These calculated values have been blurred a little, so none is exact

{"compound": "α-Al2O3", "system": "interstitial Cu", "method": "approximate HSE06", "thermodynamic charge transition level (+3/+2) from the valence band [eV]": 0.66}
{"compound": "AlN", "space_group": "P63mc", "system": "migration of interstitial La, wurtzite, charge +3", "method": "approximate HSE06", "remark": "In r2SCAN a form with the displaced host atom further from the guest, or the host further rearranged, lies up to 1.0 eV below the lowest compact form", "migration barrier (within the (0 0 1) plane) [eV]": 1.56}
{"compound": "Ge", "space_group": "Fd-3m", "system": "migration of interstitial Sn, diamond-cubic, charge +2", "method": "approximate r2SCAN", "energy barrier for diffusion (excluding formation) (in all three dimensions) [eV]": 1.15}
{"compound": "monoclinic HfO2", "space_group": "P21/c", "system": "first-neighbour pair formed by Sc at a site normally held by Hf and a single Sn atom replacing Hf", "method": "approximate HSE06", "+2/0 ionization level above the VBM [eV]": -0.14}
{"compound": "In0.5Ga0.5As, with In and Ga in alternate (001) planes (the real alloy is mostly random)", "system": "Ga vacancy", "method": "approximate HSE06", "remark": "v_Ga can rearrange into a lower defect", "energy of the -2/-3 transition above the valence band top [eV]": 0.53}
{"compound": "α-quartz SiO2", "system": "C_O-Li_i complex", "method": "approximate HSE06", "transition level above valence band (0/-1) [eV]": 3.92}
{"compound": "cubic BAs", "system": "carbon replacing an arsenic atom next to a vacant boron site", "method": "approximate HSE06", "energy of the -2/-3 transition above the valence band top [eV]": 1.6}
{"compound": "α-CaF2", "system": "Y at a Ca site beside O replacing a F atom", "method": "approximate HSE06", "equilibrium binding energy at mid-gap [eV]": 1.06}
{"compound": "crystalline InGaZnO4, with Ga and Zn ordered in rows", "system": "Al on Ga's site next to N on O's site", "method": "approximate HSE06", "remark": "Al_Ga–N_O(+4) has rearranged away from the named sites; Al_Ga–N_O(+4) may not be converged", "thermodynamic charge transition level (+4/+2) from the valence band [eV]": 1.65}
{"compound": "hexagonal La2O3", "system": "Al_La-Al_La pair", "method": "approximate HSE06", "reaction energy gain for Al_La(0) + Al_La(0) → Al_La–Al_La(0) [eV]": -0.04}
{"compound": "hexagonal GaN", "system": "Fe atom occupying a Ga site paired with interstitial Ga", "method": "approximate HSE06", "remark": "Fe_Ga–Ga_i(+3) has rearranged away from the named sites; Fe_Ga–Ga_i(+2) has rearranged away from the named sites", "ε(+3/+2) referenced to the valence band edge [eV]": -0.16}
{"compound": "cuprite Cu2O", "system": "nearest-neighbour configuration of an interstitial H atom and one H atom in an interstitial position", "method": "approximate HSE06", "energy lowering upon pairing, H_i(0) + H_i(0) → H_i–H_i(0) [eV]": 1.01}
{"compound": "BeO", "system": "+1 state of the N_O-V_O pair, wurtzite", "method": "approximate HSE06", "migration barrier (within the (0 0 1) plane) [eV]": 3.1}
{"compound": "β-Ga2O3", "space_group": "C2/m", "system": "Hf on Ga's site next to S on O's site", "method": "approximate HSE06", "transition level above valence band (+3/+1) [eV]": 1.01}
{"compound": "zinc-blende InP", "space_group": "F-43m", "system": "complex of cadmium replacing an indium atom and substitutional cadmium on the indium sublattice", "method": "approximate HSE06", "remark": "the host may rearrange around Cd_In–Cd_In(0)", "neutral complex dissociation energy [eV]": -0.62}
{"compound": "zinc-blende AlAs", "system": "nearest-neighbor pair of a H_i interstitial and a Te atom occupying an As site", "method": "approximate HSE06", "remark": "Te_As–H_i(+2) is lower with its parts further apart", "stabilization energy of the pair in Te_As(+1) + H_i(+1) → Te_As–H_i(+2) [eV]": -0.31}
{"compound": "HfZrO4", "space_group": "Pc", "system": "complex of a Sc_Hf substitution and Sc at a Hf site, an ordered alloy", "method": "approximate HSE06", "binding energy at E_F = mid-gap [eV]": -0.08}
{"compound": "4H-SiC", "space_group": "P63mc", "system": "complex of one S atom in place of a host C atom and substitutional P on the C site at nearest-neighbour separation", "method": "approximate HSE06", "transition level above valence band (+3/+2) [eV]": 2.11}
{"compound": "SiGe", "space_group": "F-43m", "system": "interstitial manganese diffusion, ordered zinc-blende, charge 0, unpaired electrons: 3", "method": "approximate HSE06", "migration enthalpy (in all three dimensions) [eV]": 0.32}
{"compound": "HfSiO4", "space_group": "I41/amd", "system": "migration of interstitial F, zircon-type, charge -1", "method": "approximate HSE06", "migration barrier (along [0 0 1]) [eV]": 0.24}
{"compound": "orthorhombic Si2N2O", "system": "F substituting for O paired with an O_N substitution", "method": "approximate HSE06", "energy lowering upon pairing, F_O(+1) + O_N(+1) → F_O–O_N(+2) [eV]": -0.74}
{"compound": "cubic ZnS", "system": "Al on Zn's site next to a vacancy of S", "method": "approximate HSE06", "charge-conserving binding energy for Al_Zn(+1) + v_S(-2) → Al_Zn–v_S(-1) [eV]": 1.3}
{"compound": "NiSi", "system": "Ru on Ni moving with a neighbouring V_Ni, orthorhombic", "method": "approximate r2SCAN", "activation energy for migration (along [1 0 0]) [eV]": 3.01}
{"compound": "ZnSe", "system": "Ta_i^+2, zinc-blende, unpaired electrons: 3", "method": "approximate r2SCAN", "remark": "If the spin changes on the way, to 1 unpaired electrons, the barrier in r2SCAN could be as low as 1.30 eV", "migration barrier (in all three dimensions) [eV]": 1.58}
{"compound": "cubic In2O3", "system": "F at an O site beside C on the O site", "method": "approximate HSE06", "binding energy associated with C_O(+2) + F_O(+1) + 4 e⁻ → C_O–F_O(-1) [eV]": 0.29}
{"compound": "rhombohedral perovskite LaAlO3", "system": "N at an O site paired with a V_La vacancy", "method": "approximate HSE06", "reaction energy gain for N_O(+3) + v_La(0) → N_O–v_La(+3) [eV]": 4.23}
{"compound": "ZrO2", "system": "Cl in interstitial configuration with charge -1, tetragonal", "method": "approximate r2SCAN", "remark": "The r2SCAN search in the smaller supercell gave a path whose top lies 0.7 eV above this path's highest saddle in that same cell; With this defect the whole of the smaller supercell can distort from the tetragonal structure, and fall in r2SCAN by 1.8 eV; The lowest form's or the saddle's largest moves, in the smaller cell and then in HSE06, add up to over 0.8 Å, so HSE06's value is less sure", "energy barrier for diffusion (excluding formation) (within the (0 0 1) plane) [eV]": 0.72}
{"compound": "Y2O3", "space_group": "Ia-3", "system": "interstitial Al in the +3 charge state, bixbyite", "method": "approximate HSE06", "migration barrier (in all three dimensions) [eV]": 2.18}
{"compound": "rutile SnO2", "system": "Ta at a site normally held by Sn directly beside a vacancy on the Sn sublattice", "method": "approximate HSE06", "remark": "Ta_Sn–v_Sn(+1) can rearrange into a lower defect; the host may rearrange around Ta_Sn–v_Sn(+1); the host may rearrange around Ta_Sn–v_Sn(0); Ta_Sn–v_Sn can rearrange into a lower defect", "transition level above valence band (+1/0) [eV]": 1.67}
{"compound": "β-Si3N4", "space_group": "P63/m", "system": "B on Si's site", "method": "approximate HSE06", "0/-1 level relative to the VBM [eV]": 1.16}
{"compound": "zinc-blende CdTe", "system": "+4 state of Hf atom at an interstitial site", "method": "approximate r2SCAN", "migration barrier (in all three dimensions) [eV]": 1.69}
{"compound": "LiTaO3", "system": "diffusing Fe interstitials in the +3 charge state, rhombohedral, unpaired electrons: 5", "method": "approximate HSE06", "remark": "If the spin changes on the way, to 3 unpaired electrons, the barrier in r2SCAN could be as low as 2.51 eV", "migration barrier (in all three dimensions) [eV]": 2.84}